ML estimates for materials that may not exist:

Rb2Nb4O10(TeO3) (space group P1); ML-HSE06, on the structure from HSEsol; electronic contribution to the relative permittivity at the HSE06 level 4.1
Ni2Ga3 on InAlAs2(110); ML-r2SCAN; interface energy E_int 1.1 J/m²